A fitted model's guesses for real and hypothetical materials:

ML-DFT-r2SCAN run on NiGa/indium arsenide (110) interface finished: γ_int = 0.93 J/m^2
ML-DFT-r2SCAN run on Ca3Ir2Pd2Sn4 [P-4m2, no. 115] finished: plasma energy = 3.65 eV
ML-DFT-r2SCAN run on Ba2In4SiGeS12 [C2, no. 5] finished: hole effective mass mp* = 2.02 mₑ
ML-DFT-r2SCAN run on HfCa/zirconia gate stack (remark: a learned potential made the glass) finished: unrelaxed work of separation = 3.48 J/m^2
ML-DFT-r2SCAN run on Ca2In3 [P6_3/mmc, no. 194], (0001) slab finished: γ_surf = 0.65 J/m^2
ML-DFT-r2SCAN run on K7Y6IrSe2S15 [Pnnm, no. 58], (010) slab finished: γ_surf = 0.38 J/m^2
ML-r2SCAN+rVV10 run on barium zirconate (110) deposited on LaPt2 (111), lattice match 4 (remark: this method failed a lab check) finished: work of separation W_sep = 2.02 J/m^2
ML-r2SCAN with HSE06's shift run on amorphous Si68P24Al8 oxide (remark: a learned potential made the glass; this method failed a lab check) finished: estimated optical gap E_opt from Tauc extrapolation = 7.67 eV